# Output of a DFT surrogate for known or invented materials (not simulated directly)

crystal  space group  system  method  remark  result
MgSc2O4  Pnna  -  ML-r2SCAN  -  estimated E_gap 4.4 eV
junction between ZnS and In0.125Al0.875As on GaAs(001)  -  -  ML-HSE06 + SOC  this method failed a lab check  valence band offset (ZnS relative to In0.125Al0.875As) -1.0 eV
K9Ta2Zn6CrNi3F39  P-3m1  -  ML-r2SCAN+U  -  CBM effective mass 12 mₑ
marcasite-type CuSe2(010)/cubic LaP(100) contact, coincidence cell 2  -  -  ML-r2SCAN+rVV10 with HSE06 band edges  this method failed a lab check  n-type Schottky barrier 0.0 eV
Mg2C  Fm-3m  (111) surface, from the bulk band edges  ML-r2SCAN  -  VBM depth below vacuum 3.0 eV
cubic LaSn3(110)/tetragonal Bi2O2Te(103) contact  -  -  ML-r2SCAN+rVV10 with HSE06 band edges  this method failed a lab check  n-type Schottky barrier -0.6 eV
Pd(111) on Sn-ended SrSnO3(010) (orthorhombic perovskite structure)  -  -  ML-r2SCAN+rVV10  this method failed a lab check  W_sep 1.8 J/m2
junction between Sr0.5Ca0.5HfO3 and AgNbO3 on SrTiO3(001)  -  -  an ML model of a dielectric-dependent hybrid + SOC  this method failed a lab check  conduction band offset (AgNbO3 relative to Sr0.5Ca0.5HfO3) -3.1 eV